# ML estimates for materials that may not exist (not simulated directly)

According to ML-HSE06 on a learned potential's paths, Gd migration by the vacancy mechanism in Ba2Gd6Mg6S9O8 in P-1 (charge: 3, path: the easiest) has a migration barrier of 2.64 eV.
According to ML-DFT-r2SCAN, GaIn₃Y₂La₆N₁₂ in Cmm2 has a static dielectric constant of 35.8.
According to ML-DFT-r2SCAN, Pd₂P (10-10) in P-62m has a surface energy of 0.80 J/m².
At the ML model of the study of adsorption in HSE06 (starting from r²SCAN's structures) level, Ti₄Se (112) in P-42₁c shows an adsorption energy of C by HSE06 of 0.24 eV.
At the ML-r²SCAN+rVV10 level, zircon-type HfSiO₄(101)/fluorite-type DyH₂(111), fit 2 (remark: this method failed a lab check) shows a work of separation of 1.59 J/m².
At the ML-r²SCAN+rVV10 level, P63/mmc C(0001) on Pm-3m YAg(100) (remark: this method failed a lab check) shows a work of separation of 1.64 J/m².
According to ML-r²SCAN+rVV10, orthorhombic NiSi(111)/monoclinic AlNbO₄(001) (remark: this method failed a lab check) has a work of separation of 1.03 J/m².
At the ML-GW (G0W0 from r²SCAN) level, W₁₂Al₇PtO₄₈ in P1 shows a predicted band gap of 3.22 eV.
According to ML-r²SCAN+rVV10, bilayer FeSiSe3 (remark: this method failed a lab check) has a work of separation of 0.273 J/m².
At the ML-r²SCAN, quasi-harmonic to first order level, Ni₁₁Ga₃In₇Nb₄ in P1 shows a mean linear thermal expansion at 300 K by r2SCAN of 10.4 10⁻⁶/K.
At the ML-r²SCAN+rVV10 with HSE06 band edges level, the cubic Fe(110)/rock-salt SrPo(100) interface (remark: this method failed a lab check) shows an electron barrier of 0.38 eV.
At the ML-DFT-HSE06 level, NaMgScTeSe2 in Imm2 shows a predicted band gap of 1.70 eV.
At the ML-DFT-r2SCAN level, AsSO5 in P-1 (remark: without LO-TO splitting) shows a highest zone-center phonon frequency of 1225 cm⁻¹.
At the ML-DFT-r2SCAN level, CuBaGe (100) in P2₁3 shows a surface energy of 0.72 J/m².
At the ML-r²SCAN+rVV10 level, amorphous In60Ti25Ge15 oxide (remark: a learned potential made the glass) shows a Young's modulus of 105 GPa.
According to ML-DFT-r2SCAN, EuBO₃ (01-18) in R-3c has an ionization potential of 5.86 eV.